{"formula": "AgNp2LiNaS5", "sg": "P3", "xc": "ML-DFT-r2SCAN", "electron effective mass m* [m_e]": 12.3}
{"formula": "Co0.69Te0.22Si0.09 glass", "xc": "ML-DFT-r2SCAN", "remark": "a learned potential made the glass", "volumetric mass density [g/cm^3]": 7.78}
{"formula": "MnBa3N3", "sg": "P63/m", "case": "(20-21) surface plane", "xc": "ML-DFT-r2SCAN", "work function φ [eV]": 2.16}
{"formula": "AlNi5Sc12", "sg": "Immm", "xc": "ML-DFT-r2SCAN", "bulk modulus [GPa]": 79}
{"formula": "CrVB3", "sg": "Cmcm", "xc": "ML-DFT-r2SCAN", "rigidity modulus [GPa]": 236}
{"formula": "Ba4MgSb2", "sg": "I-42d", "xc": "ML-r²SCAN+rVV10", "bulk modulus [GPa]": 24.0}
{"formula": "TaMgLaCaO6", "sg": "Pc", "xc": "ML-r²SCAN+U, with HSE06's ε∞", "static k value": 23.6}
{"formula": "Mo2N on AlSb(110)", "xc": "ML-r²SCAN with HSE06 band edges", "remark": "this method failed a lab check", "Schottky barrier height for electrons [eV]": 0.90}
{"formula": "AgScP2Se6", "sg": "P-31c", "case": "(0001) surface, from the bulk band edges", "xc": "ML-DFT-HSE06", "VBM depth below vacuum [eV]": 6.24}
{"formula": "Zn3B2O6", "sg": "P-1", "xc": "ML-r²SCAN+U+rVV10", "rigidity modulus [GPa]": 31.2}
{"formula": "P-3m1 Ta2C(0001) on Fm-3m SrO(100)", "xc": "ML-r²SCAN+rVV10 with HSE06 band edges", "remark": "this method failed a lab check", "Schottky barrier height for electrons [eV]": 0.67}
{"formula": "B0.72C0.28 glass (1.972 g/cc)", "xc": "ML-r²SCAN+rVV10", "remark": "a learned potential made the glass", "ΔE_form [eV per atom]": 0.37}
{"formula": "SrZr(PO4)2", "sg": "C2/m", "case": "(10-1) surface, from the bulk band edges", "xc": "ML-DFT-HSE06", "VBM depth below vacuum [eV]": 8.86}
{"formula": "Rb3K9Te12AsP3", "sg": "P-4m2", "xc": "ML-r²SCAN+rVV10", "average lattice thermal conductivity κL at room temperature without isotope scattering (Boltzmann transport equation, r2SCAN) [W/mK]": 0.322}
{"formula": "W5Si3 on AlP(001)", "xc": "ML-r²SCAN with HSE06 band edges", "remark": "this method failed a lab check", "Schottky barrier height for electrons [eV]": 0.72}
{"formula": "Hg3CdS4", "sg": "I-42m", "case": "(102) surface", "xc": "ML-r²SCAN+rVV10", "surface energy per unit area [J m⁻²]": 0.40}